Predictions of a model fitted to DFT for possibly hypothetical materials.

| crystal | symmetry | system | functional | remark | result |
|---|---|---|---|---|---|
| CuInTiP3 | P21/m | - | ML-r2SCAN meta-GGA | - | mean sound velocity v_m 3.13 km/s |
| Fe₃CuRu₆Au₂ | P6̄, hexagonal | - | ML-r2SCAN meta-GGA | - | CIE L* 86.4 |
| LiCaCuSnS₄ | I4̄, tetragonal | - | ML-r²SCAN+rVV10 | - | highest longitudinal-optic mode frequency at the Brillouin zone centre 409 cm-1 |
| Na₂SnGeS₃ | P1̄, triclinic | - | ML-r²SCAN+rVV10 | - | highest longitudinal-optic mode frequency at the Brillouin zone centre 364 cm-1 |
| Li₇AlSi₄O₁₂ | I4mm, tetragonal | - | ML-r2SCAN meta-GGA | - | cohesive energy E_c 5.52 eV atom⁻¹ |
| Ir2NbSi | P4/mmm | - | ML-r2SCAN meta-GGA | - | imaginary permittivity ε″ at 633 nm 20.4 |
| Hf₃VRh₂ | P4/mmm, tetragonal | - | ML-r2SCAN meta-GGA | - | longitudinal sound velocity 4.33 km/s |
| Os₂MnAl | Amm2, orthorhombic | - | ML-r2SCAN meta-GGA | - | abs(P(E_F)) 0.0 % |
| Pt₉ZnSb₂ | P4/mmm, tetragonal | - | ML-r2SCAN meta-GGA | - | width of the hyperbolic region 0.000 eV |
| CrCu₂Ni | P4/mmm, tetragonal | - | ML-r2SCAN meta-GGA | - | R at λ = 633 nm 62.2 % |
| caesium auride (CsAu) | Pnma, orthorhombic | - | ML-r2SCAN meta-GGA | - | elastic modulus (E) 14.7 GPa |
| BaY₂MgAl₅Ga₈ | P1, triclinic | - | ML-r2SCAN meta-GGA | - | resistivity scaling figure of merit ρλ for the best axis 18.9 ×10⁻¹⁶ Ω m² |
| Sc₃RhIn₃Ge₂ | P6̄2m, hexagonal | - | ML-r2SCAN meta-GGA | - | Poisson ratio 0.256 |
| MgZnTiO₄ | P4₁22, tetragonal | at T = 300 K | ML-r2SCAN meta-GGA | - | lattice thermal diffusivity 3.08 mm²/s |
| FeScGaHfO₆ | P31m, trigonal | - | ML-r2SCAN meta-GGA | - | spontaneous magnetization 0.001 T |
| CaGdIO₆ | P3̄1c, trigonal | - | ML-r2SCAN meta-GGA | - | electron effective mass along [001] 1.23 m_e |
| Rb₂Y₆Mg₁₇P₁₈ | Cc, monoclinic | at T = 300 K | ML-r²SCAN+rVV10 | - | lattice thermal conductivity κ_L for 100 nm grains 1.44 W m⁻¹ K⁻¹ |
| Mg₃Ca₂Fe₃RhO₁₁ | R3m, rhombohedral | - | ML-r²SCAN+U | - | spontaneous magnetization 0.005 T |
| Dy₃Lu₂Te₇ | C2/m, monoclinic | - | ML-r2SCAN meta-GGA | - | volume-normalised absorption cross-section of a small spherical particle in water over 700–1350 nm 4.47 μm²/μm³ |
| TiNi₅Sn | P4/mmm, tetragonal | - | ML-r2SCAN meta-GGA | - | R at λ = 550 nm 66.0 % |
| Ti₂PN | Cmcm, orthorhombic | - | ML-r2SCAN meta-GGA | - | cohesive energy with SOC 5.95 eV atom⁻¹ |
| IrO₂(100) [P4₂/mnm]/WS₂(0001) [P6₃/mmc] contact | - | - | ML-r²SCAN+rVV10 with HSE06 band edges | this method failed a lab check | hole barrier height 0.15 eV |
| AgMn(PO₄)₂ | C2/m, monoclinic | - | ML-r²SCAN+U | - | magnon energy bandwidth 41 meV |
| FrFeF4 | P4/nmm | - | ML-r²SCAN+U shifted to the HSE06 gap | - | E_onset (direct absorption, α = 1/μm) 5.17 eV |